ML estimates for materials that may not exist (not calculations):

According to ML-r²SCAN+rVV10, Mg2GeO4(110) [Fd-3m] on IrAs3(110) [Im-3] (remark: this method failed a lab check) has a work per unit area to separate the interface into two free surfaces of 1.77 J m-2.

At the ML-r²SCAN with HSE06 band edges level, substitutional Cl on the O site in AcO2 (Pnma, #62) (remark: further charges may be stable) shows a (1+/0) thermodynamic transition level above the valence band edge of 1.82 eV.